| compound | space group | theory | formation energy [eV atom⁻¹] |
|---|---|---|---|
| Pr2Ta20Al2CrSi2B6 | P1 | ML-r2SCAN | -0.4 |